Machine-learning estimates, not calculations

{"formula": "film of YCu5(0001) on TeO2(101)", "xc": "estimated r²SCAN+rVV10", "remark": "this method failed a lab check: work of separation", "work of separation [J/m2]": 2.06}
{"formula": "film of Bi2Al4O9(010) on NaLuS2(10-14)", "xc": "estimated r²SCAN+rVV10", "work of separation [J/m2]": 0.42}
{"formula": "film of PtS(100) on Sb2Te2Se(0001)", "xc": "estimated r²SCAN+rVV10", "work of separation [J/m2]": 0.92}
{"formula": "Pm-3m FeRh(111) on Pnma PdGe(011)", "xc": "estimated r²SCAN+rVV10", "work of separation [J/m2]": 2.88}